Estimated by a model fitted to DFT

crystal	theory	remark	work of separation [J/m²]
I41/amd LuVO4(110) on P63mc InN(10-10)	surrogate r2SCAN+rVV10	-	0.98
orthorhombic SrNbO₃ (100) deposited on cubic Co₂MnGa (110)	surrogate r2SCAN+rVV10	-	2.77
cubic FeS₂ (100) deposited on tetragonal Ga₂AsP (001) [zincblende (100)]	surrogate r2SCAN+rVV10	-	1.25
Ta (110) coating on ζ-Fe2N-type Mo₂C (111)	surrogate r2SCAN+rVV10	this method has passed no lab check, and failed one on pairs that react	4.46
tetragonal Pd₄S (001) deposited on tetragonal Pt₂Si (100)	surrogate r2SCAN+rVV10	-	3.42
hexagonal MnSb (101̄0) deposited on orthorhombic CuTe (001)	surrogate r2SCAN+rVV10	-	0.35
tetragonal V₈N (110) deposited on cubic CsAu (100)	surrogate r2SCAN+rVV10	this method failed a lab check: work of separation	1.76
orthorhombic IrSi (101) deposited on cubic YMg (110)	surrogate r2SCAN+rVV10	-	3.23
orthorhombic SrNbO₃ (010) deposited on orthorhombic PtGe₂ (010)	surrogate r2SCAN+rVV10	-	1.66
Pm-3m YbHg(111) on Pm-3m LuMg(100)	surrogate r2SCAN+rVV10	-	2.31
tetragonal FePt (100) deposited on monoclinic Co₂Al₉ (001)	surrogate r2SCAN+rVV10	-	4.39
tetragonal WSi₂ (001) deposited on orthorhombic SrCaGe (001)	surrogate r2SCAN+rVV10	this method failed a lab check: work of separation	1.77